Estimated by a model fitted to DFT

| Crystal | Symmetry | System | Method | Remark | Transition level above valence band (0/-1) [eV] |
|---|---|---|---|---|---|
| polar orthorhombic HfO₂ | Pca2₁, no. 29 | indium dopant on a hafnium site complexed with a nickel dopant on a hafnium site | ML-HSE06 | shallow levels aren't counted | 1.06 |